Surrogate-model predictions

compound & system & functional & binding energy of the complex (Sn_Hf′′ + Fe_i′ ⇌ (Sn_Hf–Fe_i)′′′, energy cost of separating the pair) [eV] \\
\hline
baddeleyite-type hafnium dioxide & Fe_i–Sn_Hf complex & surrogate HSE06 & 0.19 \\